Machine-learning estimates, not calculations

According to ML-r2SCAN, C in interstitial configuration [0] in AlN (wurtzite) has a kinetic barrier to long-range diffusion of 2.07 eV.
According to ML-predicted r2SCAN, Ca(i) in charge state +2 in SiC (3C) has a hopping barrier for long-range diffusion of 2.28 eV.
According to surrogate HSE06, Fe atom at an interstitial site in the 0 charge state in HfO2 (space group P21/c) (monoclinic) has a hopping barrier for long-range diffusion of 2.35 eV.
According to surrogate HSE06, F migration by the interstitial mechanism in MoS2 (space group P63/mmc) (bulk 2H, charge +1) has a rate-limiting migration barrier of 1.64 eV.